Values estimated by a neural network for possibly hypothetical materials:

With ML-r2SCAN with HSE06 band edges, we obtain for $\mathrm{Li_{Zn}}$ in tetragonal Sr$_2$ZnN$_2$ (I4/mmm) (remark: further charges may be stable) a transition level ε(0/-1) measured from the VBM of 0.26 eV.

With ML-r2SCAN+rVV10, we obtain for melt-quenched amorphous In$_{21.8}$Zn$_{14.1}$Ga$_{6.9}$O$_{57.2}$ (remark: a learned potential made the glass) a density (d) of 6.29 g/cc.

Calculations on monolayer GaSe on TiN(110) with ML-r2SCAN+rVV10 with HSE06 band edges (remark: this method failed a lab check) yield a Schottky barrier height for electrons of 0.90 eV.

Calculations on melt-quenched amorphous Si$_{27.7}$Mg$_{15.6}$O$_{28.4}$N$_{28.4}$ with ML-r2SCAN with HSE06's shift (remark: a learned potential made the glass; this method failed a lab check) yield an estimated Tauc gap of 4.95 eV.